Surrogate-model predictions

Q: What does surrogate hybrid DFT (HSE06) give for a substitutional palladium impurity complexed with a substitutional vanadium impurity in Si (remark: shallow levels aren't counted)?
A: The ε(-/0) − Ev is 0.79 eV.

Q: What does ML-hybrid DFT (HSE06) give for a fluorine–lithium defect pair (F_{O}–Li_{i}) in HfO4Zr (Pc, #7) (ordered alloy structure)?
A: The pairing energy (positive means attraction) for Fermi level at the host's own trapped hole's level is -0.13 eV.

Task: estimate the surrogate hybrid DFT (HSE06) result for a phosphorus–zinc defect pair (P_{C}–Zn_{C}) in C (Fd-3m, #227) (remark: shallow levels aren't counted).
Answer: ε(-/0) − Ev 2.31 eV

Q: What does estimated hybrid DFT (HSE06) give for a lutetium–tungsten defect pair (Lu_{Hf}–W_{Hf}) in o-HfO2 (Pca21, #29)?
A: The pairing energy (positive means attraction) for Lu_{Hf}^{-} + W_{Hf}^{0} → (Lu_{Hf}–W_{Hf})^{-} is 0.06 eV.

Q: What does ML-predicted hybrid DFT (HSE06) give for a silicon–strontium defect pair (Si_{O}–Sr_{Zr}) in monoclinic O2Zr (P21/c, #14) (remark: shallow levels aren't counted)?
A: The ε(4-/3-) − Ev is 4.09 eV.

Task: estimate the estimated hybrid DFT (HSE06) result for a barium–iodine defect pair (Ba_{Zn}–I_{O}) in OZn (remark: shallow levels aren't counted).
Answer: ε(+/2+) − Ev 0.27 eV

Task: estimate the surrogate hybrid DFT (HSE06) result for B on N's site next to In on B's site in h-BN (P63/mmc) (remark: shallow levels aren't counted).
Answer: ε(2+/3+) − Ev 0.19 eV

Task: estimate the ML-estimated hybrid DFT (HSE06) result for a sodium–beryllium defect pair (Na_{Cd}–Be_{i}) in CdTe.
Answer: pairing energy (positive means attraction) for p-type limit, EF = Ev 0.91 eV